{"formula": "Ag2CdSnSe2S2", "sg": "Fmm2", "xc": "ML-r²SCAN+rVV10", "highest LO phonon frequency at Γ [1/cm]": 337}
{"formula": "Ba3In4Al4", "sg": "Cmcm", "xc": "ML-r²SCAN", "Drude plasma energy (maximum over directions) [eV]": 3.0}